Machine-learning estimates, not calculations

4H-SiC, O substituting for Si immediately neighbouring an extra N atom between lattice sites by ML-HSE06 => binding energy evaluated at the conduction band's bottom 2.25 eV
tetragonal SrTiO3, nearest-neighbour pair of Fe on the Ti sublattice and N occupying one O site by estimated HSE06 => binding energy of the -2 complex -0.1 eV
hafnon (HfSiO4), nearest-neighbor pair of a Ta atom occupying a Hf site and a Cu_Si substitution by estimated HSE06 => energy gain upon Cu_Si(-1) + Ta_Hf(+1) → Cu_Si–Ta_Hf(0) 0.84 eV
zinc-blende GaAs in F-43m, tantalum at a gallium site beside scandium on the gallium site by ML-HSE06 => pair binding energy at total charge 0 0.1 eV
La2O3, -5 state of K substituting La and migrating via a La vacancy, hexagonal by ML-predicted HSE06 => hopping barrier for long-range diffusion 1.8 eV
rutile SnO2, carbon substituting for oxygen paired with silicon in place of one tin atom by surrogate HSE06 => binding energy (attraction positive) for C_O(+4) + Si_Sn(0) → C_O–Si_Sn(+4) 1.99 eV
cubic diamond (C), one As atom in place of a host C atom in the first coordination shell of Co substituting for C by ML-HSE06 (remark: shallow levels aren't counted) => transition level above valence band (+1/0) 1.81 eV
bixbyite In2O3, Ge_In-Fe_i pair by ML-estimated HSE06 => binding energy (positive if they attract) (Ge_In(+1) + Fe_i(+2) → Ge_In–Fe_i(+3)) -0.32 eV
hexagonal BN, complex of a Be atom occupying a B site and a Hf atom occupying a B site by ML-HSE06 (remark: shallow levels aren't counted) => ε(+1/0) above the valence band maximum 0.38 eV
litharge-type SnO, Te_O–V_O pair with charge +2 by estimated HSE06 => migration energy 1.98 eV
zinc-blende AlAs, substitutional C on the As sublattice next to a Si_Al substitution by ML-estimated HSE06 => binding energy (attraction positive) for C_As(-1) + Si_Al(+1) → C_As–Si_Al(0) 0.51 eV
bulk 2H-WS2, Fe_W-Ti_W pair by ML-HSE06 => defect-pair binding energy for Fe_W(0) + Ti_W(-2) → Fe_W–Ti_W(-2) -0.08 eV
α-quartz SiO2, Be substituting for Si adjacent to Cr at an interstitial site by surrogate HSE06 => neutral complex dissociation energy 6.92 eV
theta-Al2O3, extra Ni atom between lattice sites in the first coordination shell of an extra H atom between lattice sites by ML-estimated HSE06 (remark: shallow levels aren't counted) => transition level above valence band (+3/+2) 1.62 eV
HfO2 in Pca21, In_Hf substitution paired with a potassium atom at an interstitial site by estimated HSE06 => equilibrium binding energy at mid-gap 0.45 eV
diamond cubic Si in Fd-3m, complex of an I_Si substitution and interstitial Cu by ML-HSE06 => energy gain upon I_Si(+1) + Cu_i(+1) → I_Si–Cu_i(+2) 0.29 eV
zinc-blende GaP, Zr on the Ga sublattice directly beside Te substituting for P by ML-estimated HSE06 => binding energy (positive if they attract) (Fermi level at mid-gap) -0.34 eV
zinc-blende ZnTe, S_Te bound to a nearest-neighbour Te vacancy in charge state -2 by ML-HSE06 => migration barrier 2.17 eV
HfZrO4 in Pc, first-neighbour pair formed by Ga occupying one Hf site and As at a site normally held by O, an ordered alloy by ML-predicted HSE06 => binding energy in the neutral charge state 3.07 eV
rutile GeO2 in P42/mnm, Ta on Ge's site next to Zn on Ge's site by surrogate HSE06 => energy gain upon Ta_Ge(+1) + Zn_Ge(0) → Ta_Ge–Zn_Ge(+1) 0.41 eV
diamond-cubic Ge in Fd-3m, extra Ni atom between lattice sites and an extra K atom between lattice sites side by side by ML-estimated HSE06 => energy released by the reaction K_i(+1) + Ni_i(0) → K_i–Ni_i(+1) 0.08 eV
bixbyite Y2O3, one Zr atom in place of a host Y atom next to an interstitial Li atom by ML-predicted HSE06 (remark: shallow levels aren't counted) => +1/0 thermodynamic level (from VBM) 4.87 eV
BAs in F-43m, Zr migration by the vacancy mechanism, zinc-blende, on B's site, paired with a vacancy of B, charge 0 by ML-estimated r2SCAN => migration enthalpy 4.04 eV
Si2N2O, interstitially diffusing In in the +3 charge state, orthorhombic by estimated r2SCAN => long-range migration barrier 0.93 eV